Estimated by a model fitted to DFT

{"compound": "Ti2GaC (0001)/BaSe3 (100) junction", "method": "estimated r²SCAN+rVV10", "remark": "this method failed a lab check: work of separation", "work of separation [J/m²]": 4.05}
{"compound": "Bi3Se4 (0001)/InGaO3 (0001) junction", "method": "estimated r²SCAN+rVV10", "remark": "this method failed a lab check: work of separation", "work of separation [J/m²]": 0.28}
{"compound": "Ti2N (111)/Sc (0001) interface", "method": "estimated r²SCAN+rVV10", "remark": "this method has passed no lab check, and failed one on pairs that react", "work of separation [J/m²]": 3.01}
{"compound": "Ni3Ge (111)/Na (111) junction", "method": "estimated r²SCAN+rVV10", "work of separation [J/m²]": 1.42}
{"compound": "BaS3 (101)/Ag3AsS4 (010) junction", "method": "estimated r²SCAN+rVV10", "work of separation [J/m²]": 0.59}
{"compound": "LiPb (11-20)/W5Si3 (101) junction", "method": "estimated r²SCAN+rVV10", "work of separation [J/m²]": 1.75}
{"compound": "VB (101)/K (110) interface", "method": "estimated r²SCAN+rVV10", "remark": "this method has passed no lab check, and failed one on pairs that react", "work of separation [J/m²]": 1.17}
{"compound": "Ta2C (01−11)/Ag (001) interface", "method": "estimated r²SCAN+rVV10", "remark": "this method has passed no lab check, and failed one on pairs that react", "work of separation [J/m²]": 2.58}